Compound; Theory; Remark; φ_Bn [eV]
Fm-3m Ag(111) on P63/m PrBr3(10-10); ML-r²SCAN+rVV10 with HSE06 band edges; "this method failed a lab check; 4f levels left out"; 0.85
ThO2(111) [Fm-3m] covered by TaN(100) [Fm-3m]; ML-r²SCAN+rVV10 with HSE06 band edges; this method failed a lab check; 1.35
BaGeF6(10-10) [R-3m] covered by Cs(111) [Im-3m]; ML-r²SCAN+rVV10 with HSE06 band edges; this method failed a lab check; 0.69
Ba2HfS4(001) [I4/mmm] covered by TiN(100) [Fm-3m]; ML-r²SCAN+rVV10 with HSE06 band edges; this method failed a lab check; -0.51
Li2Te(110) [Fm-3m] covered by LiPd(10-10) [P-6m2]; ML-r²SCAN+rVV10 with HSE06 band edges; this method failed a lab check; 1.27
CdF2(110) [Fm-3m] covered by Ni3Si(110) [Pm-3m]; ML-r²SCAN+rVV10 with HSE06 band edges; this method failed a lab check; 0.47
NdOBr(001) [P4/nmm] covered by YSi(010) [Cmcm]; ML-r²SCAN+rVV10 with HSE06 band edges; "this method failed a lab check; 4f levels left out"; 0.50
BiPO4(10-10) [P3121] covered by Co(10-10) [P63/mmc]; ML-r²SCAN+rVV10 with HSE06 band edges; this method failed a lab check; 1.88
P-62m TaN(10-10) on F-43m AgI(110); ML-r²SCAN+rVV10 with HSE06 band edges; this method failed a lab check; 0.56
MgB4(100) [Pnma] covered by Sn(100) [I41/amd]; ML-r²SCAN+rVV10 with HSE06 band edges; this method failed a lab check; 1.13
Ba3SiO5(101) [P4/ncc] covered by Cu3Au(100) [Pm-3m]; ML-r²SCAN+rVV10 with HSE06 band edges; this method failed a lab check; 2.34
ZrO2(001) [P42/nmc] covered by Ba2Nb5O9(001) [P4/mmm], fit 2; ML-r²SCAN+rVV10 with HSE06 band edges; this method failed a lab check; 0.75
TiO2(100) [P42/mnm] covered by Ti2AlN(0001) [P63/mmc]; ML-r²SCAN+rVV10 with HSE06 band edges; this method failed a lab check; 0.45
Pm-3m NdZn(100) on I41/a BaMoO4(001); ML-r²SCAN+rVV10 with HSE06 band edges; "this method failed a lab check; 4f levels left out"; 0.52
CaF2(111) [Fm-3m] covered by Ta2C(01-11) [P-3m1]; ML-r²SCAN+rVV10 with HSE06 band edges; this method failed a lab check; 2.97
GeTe(11-20) [R3m] covered by Ta2N(10-10) [P-31m]; ML-r²SCAN+rVV10 with HSE06 band edges; this method failed a lab check; 0.56